Estimates for ideal, clean interfaces

When I4/mcm Hf2Ge(101)/P6_3/mmc Er(10-10) is calculated with ML-estimated r²SCAN+rVV10, the separation work is 2.75 J/m2. When Ag(001) in contact with Ga2O3(11−20) (corundum type) is calculated with ML-estimated r²SCAN+rVV10 (remark: this method failed a lab check: a work of adhesion's change between two substrates), the ideal work of separation (W_sep) is 1.09 J/m2. When P6/mmm ZrB2(10-11)/Fm-3m PtIn2(110) is calculated with ML-estimated r²SCAN+rVV10, the separation work is 2.38 J/m2. We ran ML-estimated r²SCAN+rVV10 on Cmcm CaAg(111) on Im-3m V(100) and found that its separation work is 2.14 J/m2. We ran ML-estimated r²SCAN+rVV10 on Fm-3m TaN(100)/I4/mmm Pa(101) and found that its separation work is 3.63 J/m2. We ran ML-estimated r²SCAN+rVV10 on Pm-3m Ti3AlC(100)/Imm2 Cu2SnTe3(010) and found that its separation work is 2.17 J/m2. We ran ML-estimated r²SCAN+rVV10 on Fm-3m Rh(111)/P4_2/nmc ZrO2(001) (remark: this method failed a lab check: work of separation) and found that its separation work is 1.42 J/m2. We ran ML-estimated r²SCAN+rVV10 on P6/mmm LaCu2(0001)/P4/mmm NbRu(101) and found that its separation work is 3.36 J/m2.